Input parameters for Cu3Si: ML-estimated elastic stiffness c_11 = 207 GPa
Here we consider BiLi$_{2}$KCl$_{6}$, which has an ML-estimated elastic stiffness constant C11 of 26.4 GPa.
material=Mo$_{3}$In$_{7}$, property=ML-estimated elastic constant C11, value=163 GPa